Machine-learning estimates for possibly hypothetical materials

[ML-r2SCAN+rVV10] zircon-structured ZrSiO4(100)–Rh(111) interface (remark: this method failed a lab check): work of separation (WoS) = 1.10 J m-2